# Surrogate-model predictions for possibly hypothetical materials (not calculations)

| crystal | space group | case | theory | remark | result |
|---|---|---|---|---|---|
| ZnCu2F6 | P3112 | (2-1-12) surface | ML-r²SCAN+rVV10 | - | surface energy 0.6 J/m^2 |
| BaAl4O7 | Pma2 | P_O | ML-r²SCAN with HSE06 band edges | further charges may be stable | acceptor ionization energy (0/1-) 3.3 eV |
| CsCu2Sc3Te6 | C2/m | - | ML-HSE06 hybrid DFT | - | predicted electronic band gap 0.7 eV |
| AuCu on α-Ga2O3(0001) | - | - | ML-r²SCAN with HSE06 band edges | this method failed a lab check | n-type Schottky barrier 1.8 eV |